Output of a DFT surrogate

LaNdSi6Ru2 (Pmn21)
functional: ML-r2SCAN
plasma frequency: 2.98 eV

rhombohedral BiO6Rh2Sr (R3)
functional: ML-r2SCAN
plasma frequency: 0.99 eV

tetragonal Co5EuNi3P6Sc3 (I-4m2)
functional: ML-r2SCAN
plasma frequency: 2.27 eV

monoclinic AsCrFMn (Cm)
functional: ML-r2SCAN+rVV10
plasma frequency: 1.94 eV

HfMn6Ag6 (Amm2)
functional: ML-r2SCAN
plasma frequency: 2.66 eV

Y4Pd15Sn (Cm)
functional: ML-r2SCAN
plasma frequency: 3.01 eV

cubic Co4MnU (F-43m)
functional: ML-r2SCAN
plasma frequency: 3.03 eV

orthorhombic Ca3Pt4Si4 (Immm)
functional: ML-r2SCAN
plasma frequency: 4.15 eV

monoclinic ORhYb4 (Cm)
functional: ML-r2SCAN
plasma frequency: 1.43 eV

monoclinic AsBiCa2Ga (P21/m)
functional: ML-r2SCAN+rVV10
plasma frequency: 2.92 eV

monoclinic Co2GdMgZr (C2)
functional: ML-r2SCAN
plasma frequency: 2.16 eV

In2Ni3Ir12Pd (P-4m2)
functional: ML-r2SCAN
plasma frequency: 3.58 eV